Values estimated by a neural network:

Calculations on Ga2Ti2Mn (P4/mbm, No. 127) with ML-DFT-r2SCAN yield an elastic constant (C33) of 155 GPa.
Calculations on Pt2CdAl6Ta4 (R-3m, No. 166) with ML-DFT-r2SCAN yield an elastic constant (C33) of 332 GPa.
With ML-DFT-r2SCAN, we obtain for CuTaLaSi (Pmmm, No. 47) an elastic constant (C33) of 160 GPa.
With ML-DFT-r2SCAN, we obtain for CsAuS2O8 (P21/c, No. 14) an elastic constant (C33) of 34 GPa.
Calculations on Pb6Pd15SnInDy (Pnma, No. 62) with ML-DFT-r2SCAN yield an elastic constant (C33) of 153 GPa.
With ML-r2SCAN+rVV10, we obtain for TiBa7Si2O2 (I4/mmm, No. 139) an elastic constant (C33) of 63 GPa.
Calculations on Zn4AgLa (P-6m2, No. 187) with ML-DFT-r2SCAN yield an elastic constant (C33) of 150 GPa.
With ML-r2SCAN+rVV10, we obtain for InBS3 (Cmc21) an elastic constant (C33) of 135 GPa.
Calculations on GaSr5Mg (P4/mmm, No. 123) with ML-DFT-r2SCAN yield an elastic constant (C33) of 30 GPa.
Calculations on CaCoRhFe2 (I-4m2) with ML-DFT-r2SCAN yield an elastic constant (C33) of 136 GPa.
With ML-DFT-r2SCAN, we obtain for Al9Ni3Co (R32, No. 155) an elastic constant (C33) of 269 GPa.
With ML-DFT-r2SCAN, we obtain for Bi3W2 (P-6m2, No. 187) an elastic constant (C33) of 53 GPa.
With ML-DFT-r2SCAN, we obtain for RhTbGe2 (Immm, No. 71) an elastic constant (C33) of 184 GPa.
Calculations on Mg4MnCa2As3 (P-4m2, No. 115) with ML-DFT-r2SCAN yield an elastic constant (C33) of 96 GPa.
Calculations on VI2·2H2O (P-1, No. 2) with ML-r2SCAN+U yield an elastic constant (C33) of 28 GPa.
With ML-DFT-r2SCAN, we obtain for Cu8Ag (I4/mmm, No. 139) an elastic constant (C33) of 183 GPa.